Calculated results with some random noise added

At the approximate HSE06 level, a vacant C site paired with a vacancy on the C site in 4H-SiC shows a +1/0 level, VBM-referenced of 1.77 eV.
According to approximate HSE06, a complex of the Sr_Hf substitutional defect and the La-on-Zr substitution at nearest-neighbour separation in HfZrO4 in Pc (an ordered alloy) has a transition level above valence band (0/-1) of 0.64 eV.
At the approximate HSE06 level, magnesium in place of one aluminum atom paired with a nitrogen atom occupying an oxygen site in rhombohedral LaAlO3 shows a (+4/+3) level measured from the valence band maximum of 0.31 eV.
According to approximate HSE06, a nearest-neighbor pair of substitutional B on the Si sublattice and an Al atom occupying a Si site in α-quartz SiO2 has a transition level above valence band (-1/-2) of 3.62 eV.
At the approximate HSE06 level, a vacant In site in zinc-blende InP (remark: v_In can rearrange into a lower defect) shows a thermodynamic charge transition level (-1/-2) from the valence band of 0.57 eV.
According to approximate HSE06, the nearest-neighbour configuration of Sc occupying one Zr site and La occupying one Zr site in monoclinic ZrO2 in P21/c (remark: the host may rearrange around La_Zr–Sc_Zr(+1); a lower state of La_Zr–Sc_Zr(+1) may be missing; the host may rearrange around La_Zr–Sc_Zr(0)) has a +1/0 thermodynamic level (from VBM) of 0.64 eV.
According to approximate HSE06, Y on the Hf sublattice in the first coordination shell of C at a site normally held by O in polar orthorhombic HfO2 (remark: the host may rearrange around C_O–Y_Hf(+3)) has a location of ε(+3/+1) above the valence band edge of 3.36 eV.
According to approximate HSE06, the C_O substitutional defect adjacent to C on the O sublattice in β-Ga2O3 has a (+2/+1) level measured from the valence band maximum of 2.82 eV.
At the approximate HSE06 level, the N interstitial adjacent to B substituting for Al in 2H-AlN shows a 0/-1 level, VBM-referenced of 2.85 eV.
According to approximate HSE06, a nearest-neighbor pair of Y at an Al site and C in place of one O atom in α-Al2O3 (remark: C_O–Y_Al(-2) has rearranged away from the named sites) has a (-1/-2) level measured from the valence band maximum of 4.64 eV.
According to approximate HSE06, the nearest-neighbour configuration of one P atom in place of a host Si atom and the As-on-Si substitution in SiGe, ordered as zinc blende (the real alloy is random) (remark: As_Si–P_Si(+1) can rearrange into a lower defect; As_Si–P_Si can rearrange into a lower defect) has a transition level for +2/+1 relative to the VBM of 1.06 eV.
At the approximate HSE06 level, a nearest-neighbor pair of a titanium atom occupying a silicon site and a Mg_Si substitution in β-Si3N4 in P63/m shows a position of the -1/-2 level above the VBM of 1.06 eV.
According to approximate HSE06, Al on La's site in hexagonal La2O3 has a thermodynamic charge transition level (0/-1) from the valence band of 5.12 eV.
According to approximate HSE06, the Y_Ge substitutional defect as a nearest neighbour of Hf on the Ge sublattice in quartz-type GeO2 (remark: Hf_Ge–Y_Ge(0) is lower with its parts further apart; Hf_Ge–Y_Ge(-1) is lower with its parts further apart) has a location of ε(0/-1) above the valence band edge of 2.03 eV.
At the approximate HSE06 level, a C atom occupying a Ga site in wurtzite GaN shows a thermodynamic charge transition level (+2/+1) from the valence band of -0.07 eV.
According to approximate HSE06, the Ga_As-Si_As complex in zinc-blende GaAs has a ε(-2/-3) − E_V of 0.63 eV.
At the approximate HSE06 level, one Cl atom in place of a host S atom immediately neighbouring a vacant W site in 2H-WS2 in P63/mmc shows a transition level above valence band (0/-1) of 0.65 eV.
According to approximate HSE06, Al on the Ti site paired with a Sc atom occupying a Ti site in tetragonal SrTiO3 in I4/mcm (remark: sensitive to the host's soft mode; the perfect host can distort, which the reference lacks; the host may rearrange around Al_Ti–Sc_Ti(0)) has a transition level above valence band (0/-2) of 0.96 eV.
According to approximate HSE06, a tungsten atom occupying an indium site in crystalline InGaZnO4, with Ga and Zn ordered in rows (remark: W_In(+3) may not be converged) has a +3/+2 level relative to the VBM of 1.38 eV.
At the approximate HSE06 level, one P atom in place of a host Si atom and a single Hf vacancy side by side in HfSiO4 in I41/amd (remark: P_Si–v_Hf(-5) may not be converged; P_Si–v_Hf can rearrange into a lower defect) shows a -3/-5 level, VBM-referenced of 6.09 eV.
At the approximate HSE06 level, copper in place of one zinc atom paired with an extra, interstitial hydrogen atom in wurtzite ZnO shows a E(+1/0) − E_VBM of 2.29 eV.
According to approximate HSE06, the As_B-V_B pair in cubic BAs in F-43m has a transition level above valence band (+1/0) of 0.03 eV.
According to approximate HSE06, a vacancy on the B sublattice paired with Al at a site normally held by B at nearest-neighbour distance in bulk hexagonal BN (remark: Al_B–v_B(-2) has rearranged away from the named sites; Al_B–v_B(-3) has rearranged away from the named sites; Al_B–v_B(-3) may not be converged) has a ε(-2/-3) above the valence band maximum of 4.75 eV.
At the approximate HSE06 level, a complex of the Te-on-As substitution and a vacancy left by a missing Al atom at nearest-neighbour separation in zinc-blende AlAs shows an energy of the -1/-2 transition above the valence band top of 1.15 eV.